Machine-learning estimates, not calculations

compound & space group & case & method & remark & result \\
\hline
wurtzite BeO & P63mc & bromine atom occupying an oxygen site next to interstitial iron & ML-predicted HSE06 & - & complex binding energy for total charge -3 0.4 eV \\
4H-SiC & - & Ge on Si's site next to interstitial Fe & surrogate HSE06 & - & binding energy of the 0 complex 0 eV \\
silicon & - & W_i^-1 & ML-estimated r2SCAN & - & diffusion barrier 1.42 eV \\
α-quartz SiO2 & - & O_i defect with the N_i defect as its nearest neighbour & ML-predicted HSE06 & - & association energy for N_i(+1) + O_i(0) → N_i–O_i(+1) 2.35 eV \\
wurtzite ZnO & - & Mn on Zn's site next to interstitial Zn & ML-HSE06 & - & neutral-state association energy 1.11 eV \\
ZrO2 & P21/c & interstitially diffusing C carrying total charge +2, monoclinic & surrogate r2SCAN & - & diffusion barrier 1.41 eV \\
HfSiO4 & I41/amd & migration of interstitial gallium, zircon-type, charge -1 & ML-HSE06 & - & rate-limiting migration barrier 0.55 eV \\
beta-Ga2O3 & C2/m & B substituting for Ga next to an extra, interstitial N atom & ML-HSE06 & - & charge-neutral pair binding energy 0.84 eV \\
HfZrO4 & Pc & nearest-neighbor pair of Ga replacing a Zr atom and B substituting for Zr, an ordered alloy & surrogate HSE06 & shallow levels aren't counted & E(-2/-4) − E_VBM 5.32 eV \\
diamond-cubic Ge & Fd-3m & H on Ge's site next to N on Ge's site & surrogate HSE06 & - & fixed-charge binding energy (q = -2) 1.06 eV \\
wurtzite GaN & - & C replacing a Ga atom paired with F on the N site & ML-HSE06 & shallow levels aren't counted & transition level above valence band (+3/+1) 1.98 eV \\
m-HfO2 & - & Te on O's site next to interstitial Cu & surrogate HSE06 & shallow levels aren't counted & +8/+6 level relative to the VBM 0.53 eV \\
CaF2 & Fm-3m & migration of interstitial oxygen, fluorite-type, charge +2 & ML-r2SCAN & - & long-range migration barrier 1.1 eV \\
β-Si3N4 & - & Br-on-N substitution as a nearest neighbour of Ti occupying one Si site & ML-HSE06 & - & binding energy for Br_N(0) + Ti_Si(0) → Br_N–Ti_Si(0) 1.55 eV \\
YOF & - & Zr atom at an interstitial site [0], rhombohedral & ML-r2SCAN & - & long-range migration barrier 1.74 eV \\
GeO2 & P42/mnm & migration of interstitial Co, rutile, charge +2 & estimated HSE06 & - & migration barrier 0.6 eV \\
bixbyite Sc2O3 & - & Ag_Sc-S_O pair & ML-HSE06 & shallow levels aren't counted & transition level above valence band (+2/0) 2.15 eV \\
ZnS & - & vacancy-mediated Ta_Zn (V_Zn partner) carrying total charge -2, zinc-blende & ML-estimated r2SCAN & - & migration enthalpy 1.59 eV \\
α-Al2O3 & - & substitutional lithium on the aluminum sublattice beside a gallium atom occupying an aluminum site & ML-predicted HSE06 & shallow levels aren't counted & location of ε(0/-1) above the valence band edge 1.19 eV \\
2H-WS2 & P63/mmc & P on S's site next to interstitial N & ML-estimated HSE06 & - & complex binding energy for total charge 0 1.43 eV \\
zinc-blende InP & - & Ge on In's site next to Hf on In's site & ML-HSE06 & - & complex binding energy, Ge_In(+1) + Hf_In(+1) → Ge_In–Hf_In(+2) -0.29 eV \\
InGaZnO4 & P2/m & Fe on the Zn sublattice directly beside Ga substituting for Zn, an ordered alloy & ML-predicted HSE06 & shallow levels aren't counted & transition level below conduction band (+2/+1) 1.22 eV \\
bixbyite Y2O3 & - & C on Y's site next to interstitial F & ML-HSE06 & - & binding energy of the -2 complex 0.52 eV \\
bixbyite In2O3 & Ia-3 & fluorine substituting for oxygen beside calcium at an indium site & ML-HSE06 & - & binding energy of the +1 complex 0.45 eV \\
zinc-blende ZnTe & - & Au_i [+1] & ML-HSE06 & - & rate-limiting migration barrier 0.39 eV \\
Cu2O & Pn-3m & La_Cu-F_i pair & ML-HSE06 & - & fixed-charge binding energy for La_Cu(+2) + F_i(-1) → La_Cu–F_i(+1) 1.56 eV \\
c-BN & - & Se on N's site next to interstitial Be & estimated HSE06 & shallow levels aren't counted & E_C − ε(+3/+1) 2.89 eV \\
2H-WSe2 & - & Nb on the W sublattice directly beside substitutional Cu on the W site & ML-HSE06 & - & binding energy of the -1 complex 0.11 eV \\
w-AlN & - & Ca_Al substitution next to a Fe atom occupying an Al site & ML-predicted HSE06 & shallow levels aren't counted & E_C − ε(0/-1) 4.29 eV \\
orthorhombic Si2N2O & - & 1NN complex of a single C atom replacing N with Mg at a site normally held by Si & surrogate HSE06 & - & fixed-charge binding energy for C_N(+1) + Mg_Si(+1) → C_N–Mg_Si(+2) 2.33 eV \\
hexagonal La2O3 & P-3m1 & Ni_La-V_O pair & estimated HSE06 & - & binding energy (attraction positive) for Ni_La(-3) + v_O(-2) → Ni_La–v_O(-5) 0.41 eV \\
orthorhombic YF3 & - & +2 state of mobile interstitial Zr & ML-predicted r2SCAN & - & migration barrier 1.87 eV \\